# Output of a DFT surrogate for real and hypothetical materials (not calculations)

Calculations on Y6RuPd (space group P-6, hexagonal) with ML-r2SCAN meta-GGA yield an estimated bandgap of 0.00 eV.
With ML-r2SCAN meta-GGA, we obtain for glassy silicon strontium oxynitride (Sr/(Si+Sr) = 0.07, N/(N+O) = 0.44) (remark: a learned potential made the glass) a low-frequency dielectric constant of 6.67.
With ML-r2SCAN meta-GGA, we obtain for InLaAl2O6 (space group Pna21, orthorhombic) an optical dielectric constant calculated with r2SCAN of 3.88.
With ML-r²SCAN+rVV10, we obtain for ScB2(10-11) (P6/mmm) on CuFeO2(01-12) (R-3m) (remark: this method failed a lab check) a work of separation (WoS) of 2.36 J m⁻².
With ML-r2SCAN meta-GGA, we obtain for O and In on each other's sites in O17In2 (space group R-3m) (charge: 0) a site-exchange energy for two neighboring atoms of 2.59 eV.
With ML-HSE06 hybrid DFT, we obtain for glassy Se0.32Ga0.23Sb0.23Ge0.13Te0.09 (remark: a learned potential made the glass) an estimated band gap excluding tail states of 1.66 eV.
With ML-r²SCAN+rVV10, we obtain for AsO2F (space group Pcca) a shear elastic modulus of 53 GPa.
With ML-r²SCAN+U, we obtain for TaCrTi(AsO4)3 (space group R3c, rhombohedral) (at 300 K) a lattice thermal conductivity κl in the absence of isotopic disorder of 2.67 W/(m K).